| formula | symmetry | functional | bulk modulus K [GPa] |
|---|---|---|---|
| Au₂Sn₂₁Ni₆Ta₆Hf₃ | No. 166 | ML-r²SCAN | 112 |
| Ni₉LaCa₂ | No. 166 | ML-r²SCAN | 120 |
| Sn₃In₂Zr₂O₁₃ | No. 1 | ML-r2SCAN+rVV10 | 195 |
| ZnCo2O4 | Fd-3m | ML-r²SCAN | 233 |
| Hf₄PSe₃ | No. 65 | ML-r2SCAN+rVV10 | 124 |
| RhHf₁₈Na₂N₁₀O₃ | No. 160 | ML-r²SCAN | 184 |
| AgCuGe₂Au₂Si₂Te₈ | No. 81 | ML-r²SCAN | 47.2 |
| TiC | Fm-3m | ML-GGA-PBEsol | 269 |
| C8H6N2O3 | P21/c | ML-r2SCAN+rVV10 | 15.5 |
| Mg5NiTe4 | Cmmm | ML-r2SCAN+rVV10 | 45.2 |
| Sr6Zr4Cu4O13 | P1 | ML-r²SCAN | 111 |
| NiTa₂ | No. 139 | ML-r²SCAN | 220 |
| Cu₄In₈Y₇ | No. 65 | ML-r²SCAN | 70 |
| GaZn₄La₂Sb | No. 166 | ML-r²SCAN | 67 |
| Mg₃Hf₄LuLa₄Ge₈ | No. 148 | ML-r²SCAN | 81 |
| Cd4Al6O13 | I-43m | ML-r²SCAN | 118 |